We used a machine-learned model to estimate what the named method would give for every value below; these are not calculations or measurements. Some random noise has been added.

ML-estimated r2SCAN | TiN(001) on CuAl2-type Ni2B(101) with Cl at an areal density of 6.3 nm^-2 trapped beneath the film (remark: not checked against measurements) | work of separation after relaxation | about 0.68 J/m²
The ML-estimated HSE06 prediction for the defect-pair binding energy (all species neutral, positive for attraction) of a complex of a vacancy left by a missing O atom and an interstitial Mo atom at nearest-neighbour separation in cuprite Cu2O is 1.40 eV.
Property: defect-defect binding energy; system: the 1NN complex of a vacant N site with the Hf-on-B substitution in cubic BN (remark: all defects neutral); ML-estimated HSE06 value: 4.2 eV.
As for Nb substituting for Ge and one Ta atom in an interstitial position side by side in SiGe (F-43m) (remark: all defects neutral), the pairwise binding energy with ML-estimated HSE06 comes out at 1.6 eV.
Within the ML-estimated HSE06 approximation, the neutral complex binding energy for the first-neighbour pair formed by interstitial W and Al at an interstitial site in silicon takes the value 0.7 eV.
The short answer is that the ML-estimated r2SCAN segregation energy per dopant atom for an interstitial vanadium atom at the SiGe(001) face beneath a layer of Er (hcp) (remark: an idealized interface) is -2.1 eV.
Q: What is the ML-estimated r2SCAN interfacial segregation energy for a single Zr interstitial at the boundary between Si(001) and a film of amorphous Al0.6Si0.4O1.7 (remark: an idealized interface; a learned potential made the glass)? A: about -0.5 eV.
What does ML-estimated r2SCAN give for the dopant segregation energy (best interface site relative to the semiconductor interior, negative if the interface is preferred) of the PtGe (MnP type)/Si(111) heterointerface hosting C at an interstitial site (remark: an idealized interface)? -0.7 eV.
According to ML-estimated HSE06, the pair stabilization energy (energy saved by combining two neutral defects into a neutral complex) for substitutional Be next to As on the Si sublattice in Si equals 1.7 eV.
Based on ML-estimated r2SCAN+rVV10, the impurity-modified work of separation for the Pt(001)/X1 oxyorthosilicate-type La2SiO5(100) junction incorporating a sheet density of 8.6e14 Zr atoms per cm² (remark: this method failed a lab check: a work of adhesion's change between two substrates) is estimated at 1.6 J/m2.
The short answer is that the ML-estimated HSE06 defect-pair binding energy (all species neutral, positive for attraction) for a single Fe atom replacing Ge immediately neighbouring an extra S atom between lattice sites in SiGe, ordered as zinc blende (the real alloy is random) is 0.6 eV.
The ML-estimated HSE06 result for the pairing energy (isolated neutral defects minus neutral pair, positive if bound) of the 1NN complex of substitutional Sb on the Cu site with one P atom in place of a host O atom in Cu2O is 1.2 eV.
With exchange and correlation described by ML-estimated r2SCAN, the segregation energy (negative when the best interface site is more stable than a site inside the semiconductor) for an extra Zn atom between lattice sites at the plane of contact between YGa2 and SiGe(001) (remark: an idealized interface) is -0.7 eV.
The predicted defect-pair binding energy for F at a site normally held by Si directly beside the Sr-on-Ge substitution in SiGe (F-43m) (remark: all defects neutral), using ML-estimated HSE06, is 3.8 eV.
For the association energy (energy released on pairing, with all species neutral) of the nearest-neighbour configuration of an interstitial Cu atom and La occupying one Si site in SiGe, ML-estimated HSE06 yields 2.0 eV.
In this work, the association energy (energy released on pairing, with all species neutral) for Co at a site normally held by Si as a nearest neighbour of the S_i defect in silicon at the ML-estimated HSE06 level is 1.64 eV.
For reference, the ML-estimated HSE06 binding energy of the added interstitial for interstitial Zn attached to a vacant site bordered by one Bi in substitutional positions in Si (remark: all defects neutral) is 4.1 eV.
The ML-estimated r2SCAN number for the work of separation of K(110) deposited over Ti impurities at 1.2e15 cm⁻² on rhombohedral perovskite-type LaAlO3(11-20) (remark: not checked against measurements) is about 0.6 J/m².
